# Machine-learning estimates (not simulated directly)

ML-r2SCAN meta-GGA gives NbKB2O6 in Cmc2_1 a r2SCAN high-frequency relative permittivity of 3.1.

ML-HSE06 hybrid DFT predicts that CoNbF6 in I4/mmm has an electronic contribution to the dielectric constant of 2.2.

ML-r2SCAN and r2SCAN+rVV10 gives ZnCs2Br4 in Pnma an electronic contribution to the dielectric constant of 2.9.

ML-HSE06 hybrid DFT gives MnPuO4 in P-3m1 an electronic contribution to the dielectric constant of 7.2.

ML-r2SCANh predicts that Al4AsP3 in P3 has an electronic contribution to the dielectric constant of 7.4.

ML-HSE06 hybrid DFT gives PbVO4H in P2_1/m an electronic contribution to the dielectric constant of 4.3.

ML-r2SCAN meta-GGA predicts that LuHgBrO4 in P6_3mc has a r2SCAN high-frequency relative permittivity of 4.3.

ML-r2SCAN meta-GGA gives VAlO4 in I-4 an electronic contribution to the dielectric constant of 2.5.